ML-BEEF-vdW, on RPBE's structures gives HfCoCu2(100) in P4/mmm an E_ads(H) from BEEF-vdW of -0.65 eV.
ML-r2SCAN predicts that the (012) surface of Mg3Pt3Zn2 in Immm has a r²SCAN ΔE_ads(H) of -0.47 eV.
ML-RPBE predicts that a (100) slab of antimony trioxide (Sb2O3) in C2/c has an Ead of C using RPBE of 4.80 eV.
an ML model of the study of adsorption in HSE06+D4 (starting from r²SCAN's structures) predicts that the (11-22) surface of Hf11Nb5N16 in P-6m2 has a HSE06-D4 adsorption energy of CO of -2.91 eV.
ML-RPBE gives TiNi9Ge2(102) in P4/mmm an Ead of N using RPBE of -0.43 eV.
an ML model of the study of adsorption in HSE06+D4 (starting from r²SCAN's structures) gives the (101) surface of NaPdGa in Pnma a HSE06-D4 adsorption energy of CO of -1.02 eV.
an ML model of the study of adsorption in HSE06+D4 (starting from r²SCAN's structures) gives TaNb6Sb(111) in Pm-3 a F adsorption energy (HSE06+D4) of -2.58 eV.
an ML model of the study of adsorption in HSE06 (starting from r²SCAN's structures) predicts that SiSeS(001) in Cc has an energy of adsorption of OH from the Heyd–Scuseria–Ernzerhof (HSE06) functional of 1.40 eV.
an ML model of the study of adsorption in HSE06 (starting from r²SCAN's structures) gives B3 aluminum antimonide(110) an energy of adsorption of CO from the Heyd–Scuseria–Ernzerhof (HSE06) functional of -0.52 eV.
ML-BEEF-vdW, on RPBE's structures gives La2Ni2Al(110) in Aea2 an E_ads(H) from BEEF-vdW of -0.65 eV.
ML-RPBE gives Cs2PtGe2(010) in P-1 a ΔE_OH* (RPBE) of -0.70 eV.
an ML model of the study of adsorption in HSE06 (starting from r²SCAN's structures) gives the (0001) surface of Dy2S3 in R-3c an energy of adsorption of CO from the Heyd–Scuseria–Ernzerhof (HSE06) functional of -0.16 eV.